Surrogate-model predictions

When the TiAl(001)/As2Te3(100) interface is calculated with ML-predicted r2SCAN+rVV10 (remark: this method failed a lab check: work of separation), the interfacial work of separation is 3.44 J/m². When the Sr2NBr(10-14)/CaI2(0001) interface is calculated with ML-predicted r2SCAN+rVV10, the interfacial work of separation is 0.27 J/m². We ran ML-predicted r2SCAN+rVV10 on P63mc CdS(11-20) on P-6m2 GaSe(0001) and found that its interfacial work of separation is 0.24 J/m². When the NiSi(001)/YZn(111) interface is calculated with ML-predicted r2SCAN+rVV10, the interfacial work of separation is 2.82 J/m². When I-42d CuInSe2(110) on Fm-3m Rb2O(110) is calculated with ML-predicted r2SCAN+rVV10, the interfacial work of separation is 1.07 J/m². When the Au2O3(010)/MgSc2S4(110) interface is calculated with ML-predicted r2SCAN+rVV10, the interfacial work of separation is 1.63 J/m². We ran ML-predicted r2SCAN+rVV10 on the NbSb2(001)/cubic GeTe(110) interface (remark: this method failed a lab check: work of separation) and found that its interfacial work of separation is 1.7 J/m². When the Pd4Se(001)/YB2(10-11) interface is calculated with ML-predicted r2SCAN+rVV10, the interfacial work of separation is 3.96 J/m². We ran ML-predicted r2SCAN+rVV10 on the MoSi2(101)/cubic TaN(100) interface and found that its interfacial work of separation is 2.8 J/m². When the CoF2(100)/CaF2(110) interface is calculated with ML-predicted r2SCAN+rVV10, the interfacial work of separation is 0.54 J/m². When the Ir(110)/BaMgF4(010) interface is calculated with ML-predicted r2SCAN+rVV10 (remark: this method failed a lab check: work of separation), the interfacial work of separation is 0.58 J/m². When the hexagonal CdS(0001)A/CaAgAs(10-10) interface is calculated with ML-predicted r2SCAN+rVV10, the interfacial work of separation is 1.25 J/m². We ran ML-predicted r2SCAN+rVV10 on the NbSe2(0001)/Na3OCl(100) interface (remark: this method failed a lab check: work of separation) and found that its interfacial work of separation is 0.57 J/m². We ran ML-predicted r2SCAN+rVV10 on the AgIn5Se8(001)/cubic PbTiO3(110) interface and found that its interfacial work of separation is 0.59 J/m². We ran ML-predicted r2SCAN+rVV10 on the Ti5Te4(110)/TbAs(100) interface and found that its interfacial work of separation is 0.67 J/m². When the PbF2(111)/BaS3(100) interface is calculated with ML-predicted r2SCAN+rVV10, the interfacial work of separation is 0.67 J/m².